Compound	Space group	Functional	Cohesive energy with spin-orbit coupling [eV/atom]
La2ZnRh3Si4	P-1	ML-DFT-r2SCAN	5.3
Cu2CrPt9	P4/mmm, No. 123	ML-DFT-r2SCAN	5.0
TiNbRh2	P4/mmm, No. 123	ML-DFT-r2SCAN	6.1
Zn6Fe2Au9	C2, No. 5	ML-DFT-r2SCAN	3.1
Sr2IrZn	Amm2, No. 38	ML-DFT-r2SCAN	3.1
Ba2GeSi2	C2/m, No. 12	ML-DFT-r2SCAN	3.9
TbTi2Ga4	I4/mmm, No. 139	ML-DFT-r2SCAN	4.1
Yb2Fe21Ti6	Fm-3m, No. 225	ML-DFT-r2SCAN	4.6